These calculated values have been blurred a little, so none is exact

ferroelectric orthorhombic HfO2, Si on Hf's site next to Y on Hf's site by approximate HSE06 => thermodynamic -1/-3 level above the valence band 4.48 eV
monoclinic ZrO2, C on the O site paired with La replacing a Zr atom by approximate HSE06 => transition level below conduction band (0/-1) 2.1 eV